{"compound": "Cs3In4Mn4", "space_group": "C2/m, monoclinic", "method": "ML-PBEsol", "resistivity at 300 K [μΩ cm]": 161}
{"compound": "Ca2Cr3SnAu14", "space_group": "P2/m, monoclinic", "method": "ML-PBEsol", "resistivity at 300 K [μΩ cm]": 34.2}
{"compound": "Ca3NiSn2BiAu2", "space_group": "P-4m2", "method": "ML-PBEsol + SOC", "resistivity at 300 K [μΩ cm]": 30.6}
{"compound": "Zr5Sb3As", "space_group": "P63/mcm, hexagonal", "method": "ML-r2SCAN", "resistivity at 300 K [μΩ cm]": 81}
{"compound": "PdSnSi", "space_group": "F-43m, cubic", "method": "ML-r2SCAN", "resistivity at 300 K [μΩ cm]": 16.6}
{"compound": "InCo2", "space_group": "P63/mmc, hexagonal", "method": "ML-PBEsol + SOC", "resistivity at 300 K [μΩ cm]": 24.7}
{"compound": "Pt3Ga", "space_group": "C2/m, monoclinic", "method": "ML-r2SCAN", "resistivity at 300 K [μΩ cm]": 30.4}
{"compound": "Mn5VSn5C5", "space_group": "I4, tetragonal", "method": "ML-r2SCAN", "resistivity at 300 K [μΩ cm]": 58}
{"compound": "Lu3VO2", "space_group": "C2/c, monoclinic", "method": "ML-r2SCAN", "resistivity at 300 K [μΩ cm]": 98}
{"compound": "CrNbN", "space_group": "P4/nmm, tetragonal", "method": "ML-r2SCAN", "resistivity at 300 K [μΩ cm]": 14.1}
{"compound": "Ni3B4", "space_group": "Immm, orthorhombic", "method": "ML-r2SCAN", "resistivity at 300 K [μΩ cm]": 18.7}
{"compound": "Tm4Cu7Sb6", "space_group": "Im-3m, cubic", "method": "ML-r2SCAN", "resistivity at 300 K [μΩ cm]": 52}
{"compound": "BaZr2Te2Pt3", "space_group": "Pa-3, cubic", "method": "ML-r2SCAN", "resistivity at 300 K [μΩ cm]": 84}
{"compound": "SrRuSb", "space_group": "F-43m, cubic", "method": "ML-PBEsol + SOC", "resistivity at 300 K [μΩ cm]": 69}
{"compound": "CoTiW2S6", "space_group": "P-62m, hexagonal", "method": "ML-PBEsol", "resistivity at 300 K [μΩ cm]": 90}
{"compound": "Ge3Ir2Rh", "space_group": "P21/c, monoclinic", "method": "ML-r2SCAN", "resistivity at 300 K [μΩ cm]": 37.8}
{"compound": "EuCrO4", "space_group": "I41/amd, tetragonal", "method": "ML-r2SCAN", "resistivity at 300 K [μΩ cm]": 69}
{"compound": "Hf2TiAlCu4", "space_group": "P-6m2, hexagonal", "method": "ML-r2SCAN", "resistivity at 300 K [μΩ cm]": 56}
{"compound": "ZrTa5Mo6", "space_group": "Immm, orthorhombic", "method": "ML-r2SCAN", "resistivity at 300 K [μΩ cm]": 10.5}
{"compound": "Lu2ScGa3As3", "space_group": "Pbam, orthorhombic", "method": "ML-r2SCAN", "resistivity at 300 K [μΩ cm]": 43.1}
{"compound": "Fe2RhGe", "space_group": "F-43m, cubic", "method": "ML-PBEsol", "resistivity at 300 K [μΩ cm]": 17.8}
{"compound": "Sc2MnH6", "space_group": "Fm-3m, cubic", "method": "ML-r2SCAN", "resistivity at 300 K [μΩ cm]": 32.2}
{"compound": "ZrPt7Si2", "space_group": "I4/mmm", "method": "ML-r2SCAN", "resistivity at 300 K [μΩ cm]": 11.1}
{"compound": "BaIr2Ge2", "space_group": "I4/mmm", "method": "ML-r2SCAN", "resistivity at 300 K [μΩ cm]": 22.8}